Surrogate-model predictions

Formula, Space group, Case, Functional, Result
w-AlN, -, Be_i–C_Al center, ML-estimated DFT-HSE06, association energy for C_Al⁺¹ + Be_i⁰ ⇌ (C_Al–Be_i)⁺¹ (positive means attraction) 3.33 eV
wurtzite GaN, P63mc, Nb_Ga–Cd_Ga center, surrogate DFT-HSE06, association energy for Fermi level at the valence band maximum (positive means attraction) 0.65 eV